Q: What does ML-r²SCAN+rVV10 give for amorphous HfO₂–PbO (76 mol% HfO₂, 24 mol% PbO) (remark: a learned potential made the glass)?
A: The elastic modulus is 100 GPa.

Q: What does ML-r²SCAN+rVV10 give for amorphous Te36Ge17Co7Se40 (remark: a learned potential made the glass)?
A: The elastic modulus is 18 GPa.

Task: estimate the ML-r²SCAN+rVV10 result for amorphous Sn₁₂As₁₂Te₇₆ (at.%) (remark: a learned potential made the glass).
Answer: elastic modulus 21 GPa

Task: estimate the ML-r²SCAN+rVV10 result for amorphous WO₃–P₂O₅–B₂O₃–Na₂O (81 mol% WO₃, 10.7 mol% P₂O₅, 4.8 mol% B₂O₃, 3.6 mol% Na₂O) (remark: a learned potential made the glass).
Answer: elastic modulus 37 GPa

Q: What does ML-r²SCAN+rVV10 give for amorphous Al₂O₃–La₂O₃–ZrO₂–HfO₂ (52.9 mol% Al₂O₃, 12.4 mol% La₂O₃, 18.2 mol% ZrO₂, 16.5 mol% HfO₂) (remark: a learned potential made the glass)?
A: The elastic modulus is 129 GPa.

Task: estimate the ML-r²SCAN+rVV10 result for amorphous C₆₂H₅N₁₈Si₁₅ (ρ = 2.419 g/cm³) (remark: a learned potential made the glass).
Answer: elastic modulus 219 GPa

Task: estimate the ML-r²SCAN+rVV10 result for amorphous Si₀.₈₅Sr₀.₁₅O₁.₀₆N₀.₅₂ (remark: a learned potential made the glass).
Answer: elastic modulus 103 GPa

Q: What does ML-r²SCAN+rVV10 give for amorphous SnO₂–Bi₂O₃–ZnO–HfO₂ (69.3 mol% SnO₂, 11.7 mol% Bi₂O₃, 14.5 mol% ZnO, 4.5 mol% HfO₂) (remark: a learned potential made the glass)?
A: The elastic modulus is 102 GPa.

Q: What does ML-r²SCAN+rVV10 give for amorphous Sn44Zn22La20Sb14 oxide (remark: a learned potential made the glass)?
A: The elastic modulus is 104 GPa.

Task: estimate the ML-r²SCAN+rVV10 result for amorphous Al₀.₇₂Zr₀.₂₈O₀.₇₉N₀.₅₇ (remark: a learned potential made the glass).
Answer: elastic modulus 169 GPa

Q: What does ML-r²SCAN give for amorphous Zr₅₆Fe₄₄ (at.%) (remark: a learned potential made the glass; the modulus is about 15% above a fully relaxed glass's)?
A: The elastic modulus is 76 GPa.

Q: What does ML-r²SCAN+rVV10 give for amorphous Ge57Si43 oxide (remark: a learned potential made the glass)?
A: The elastic modulus is 53 GPa.

Q: What does ML-r²SCAN+rVV10 give for amorphous Ge₃₃Sb₁₆Te₃₉Se₁₂ (at.%) (remark: a learned potential made the glass)?
A: The elastic modulus is 26 GPa.

Q: What does ML-r²SCAN+rVV10 give for amorphous B₃₄H₅₈N₈ (ρ = 2.176 g/cm³) (remark: a learned potential made the glass)?
A: The elastic modulus is 234 GPa.

Task: estimate the ML-r²SCAN+rVV10 result for amorphous Te₀.₅₇Y₀.₁₆Zn₀.₁₄Ba₀.₁₃O₀.₄₂N₀.₈₂ (remark: a learned potential made the glass).
Answer: elastic modulus 43 GPa

Task: estimate the ML-r²SCAN+rVV10 result for amorphous ZnO–SiO₂–ZrO₂ (63 mol% ZnO, 19 mol% SiO₂, 18 mol% ZrO₂) (remark: a learned potential made the glass).
Answer: elastic modulus 95 GPa

Task: estimate the ML-r²SCAN+rVV10 result for amorphous SiO₂–Na₂O (89.5 mol% SiO₂, 10.5 mol% Na₂O) (remark: a learned potential made the glass).
Answer: elastic modulus 59 GPa

Q: What does ML-r²SCAN+rVV10 give for amorphous ZrO₂–TiO₂–Ta₂O₅ (84.8 mol% ZrO₂, 10.5 mol% TiO₂, 4.7 mol% Ta₂O₅) (remark: a learned potential made the glass)?
A: The elastic modulus is 135 GPa.

Task: estimate the ML-r²SCAN+rVV10 result for amorphous Ge₆Sb₄₃Te₅₁ (at.%) (remark: a learned potential made the glass).
Answer: elastic modulus 22 GPa

Task: estimate the ML-r²SCAN+rVV10 result for amorphous Ta₈₀N₂₀ (ρ = 3.013 g/cm³) (remark: a learned potential made the glass).
Answer: elastic modulus 312 GPa

Q: What does ML-r²SCAN+rVV10 give for amorphous Ge₃₁Se₃₉S₃₀ (at.%) (remark: a learned potential made the glass)?
A: The elastic modulus is 15 GPa.

Q: What does ML-r²SCAN+rVV10 give for amorphous TiO₂–Sc₂O₃–SiO₂ (75.4 mol% TiO₂, 19.8 mol% Sc₂O₃, 4.8 mol% SiO₂) (remark: a learned potential made the glass)?
A: The elastic modulus is 126 GPa.

Q: What does ML-r²SCAN+rVV10 give for amorphous Sr53Fe47 oxide (remark: a learned potential made the glass)?
A: The elastic modulus is 60 GPa.

Task: estimate the ML-r²SCAN+rVV10 result for amorphous C₇₂Si₂₈ (ρ = 2.203 g/cm³) (remark: a learned potential made the glass).
Answer: elastic modulus 172 GPa